Crystal; Symmetry; Method; Result
Be2Sn7O16; R-3; ML-HSE06; estimated band gap 3.5 eV
Nb3GaC; Pm-3m; ML-r2SCAN, quasi-harmonic to first order; r2SCAN-calculated average linear thermal expansivity at room temperature 6 10⁻⁶/K